Surrogate-model predictions for real and hypothetical materials (not calculations).

Sr7Mn4O12 (P21/c); ML-r²SCAN+U and HSE06; ε_inf: 4.05
bilayer CdSeO3(H2O); ML-r²SCAN+rVV10 (remark: this method failed a lab check); energy per unit area required to separate the layers: 0.256 J/m^2